indium (P6<sub>3</sub>/mmc), strontium dissolved at low concentration | ML-r²SCAN | heat of solution from its element: -1.2 eV
zinc (Im-3m), molybdenum dissolved at low concentration | ML-r²SCAN | heat of solution from its element: 1.2 eV